Properties predicted by machine learning for real and hypothetical materials (not first-principles results):

Compound  Space group  System  Method  Remark  Result
tetragonal In₂TeO₆  P4₂/mnm, tetragonal  vacant O site (VO), in the growth regime where the defect forms most readily  ML-r2SCAN with HSE06 band edges  further charges may be stable  ΔH_f (E_F = E_VBM + E_g/2) 0.47 eV
PbHfSe3  Pnma  S on Se's site, in the growth that favours it most  ML-r2SCAN with HSE06 band edges  further charges may be stable  ΔH_f (E_F = E_VBM + E_g/2) 0.05 eV
rhombohedral RhAgO₂  R3̄m, rhombohedral  N-for-O substitution (NO), in the growth regime where the defect forms most readily  ML-r2SCAN with HSE06 band edges  further charges may be stable  ΔH_f (E_F = E_VBM + E_g/2) 2.46 eV
tetragonal Bi₂OS₂  P4/nmm, tetragonal  Si interstitial defect (Siᵢ)  an ML model of the study of a defect (r2SCAN+rVV10, against HSE06's band edges)  further charges may be stable  formation energy of the defect with the Fermi level at mid-gap, under growth conditions that favour it 1.25 eV
trigonal HgS  P3₂21, trigonal  P-for-S substitution (PS)  an ML model of the study of a defect (r2SCAN+rVV10, against HSE06's band edges)  further charges may be stable  formation energy of the defect with the Fermi level at mid-gap, under growth conditions that favour it 0.88 eV
triclinic Nd₂SrSi₃O₁₀  P1̄, triclinic  Sr on the Nd site (SrNd), in the growth regime where the defect forms most readily  ML-r2SCAN with HSE06 band edges  further charges may be stable  ΔH_f (E_F = E_VBM + E_g/2) -0.39 eV
rhombohedral GaLaO₃  R3̄c, rhombohedral  N-for-O substitution (NO), in the growth regime where the defect forms most readily  ML-r2SCAN with HSE06 band edges  further charges may be stable  ΔH_f (E_F = E_VBM + E_g/2) 1.95 eV
tetragonal AlZn₂AgTe₄  I4̄2m, tetragonal  Si-for-Al substitution (SiAl), in the growth regime where the defect forms most readily  ML-r2SCAN+rVV10 with HSE06 band edges  further charges may be stable  ΔH_f (E_F = E_VBM + E_g/2) 0.83 eV
orthorhombic PbSrO₃  Pnma, orthorhombic  vacant O site (VO), in the growth regime where the defect forms most readily  ML-r2SCAN with HSE06 band edges  further charges may be stable  ΔH_f (E_F = E_VBM + E_g/2) -0.17 eV
tetragonal SnZnP₂  I4̄2d, tetragonal  vacant P site (VP), in the growth regime where the defect forms most readily  ML-r2SCAN with HSE06 band edges  further charges may be stable  ΔH_f (E_F = E_VBM + E_g/2) 1.46 eV
MgTiIrAl  F-43m  Be on Al's site, in the growth that favours it most  ML-r2SCAN with HSE06 band edges  further charges may be stable  ΔH_f (E_F = E_VBM + E_g/2) 0.32 eV
K2MgGeSe4  Pmn21  Se vacancy, in the growth that favours it most  ML-r2SCAN with HSE06 band edges  further charges may be stable  ΔH_f (E_F = E_VBM + E_g/2) 1.31 eV
monoclinic NbRbO₂F₂  Pc, monoclinic  Sm-for-Rb substitution (SmRb), in the growth regime where the defect forms most readily  ML-r2SCAN with HSE06 band edges  further charges may be stable  ΔH_f (E_F = E_VBM + E_g/2) -1.59 eV
trigonal V₂RbAsO₈  P3̄, trigonal  O self-interstitial (Oᵢ), in the growth regime where the defect forms most readily  ML-r2SCAN with HSE06 band edges  further charges may be stable  ΔH_f (E_F = E_VBM + E_g/2) 2.23 eV
tetragonal SnAg₅US₇  P4̄, tetragonal  P-for-S substitution (PS), in the growth regime where the defect forms most readily  ML-r2SCAN with HSE06 band edges  further charges may be stable  ΔH_f (E_F = E_VBM + E_g/2) 1.66 eV
Y2SiO5  P21/c  Fe on Y's site, in the growth that favours it most  ML-r2SCAN with HSE06 band edges  further charges may be stable  ΔH_f (E_F = E_VBM + E_g/2) 1.05 eV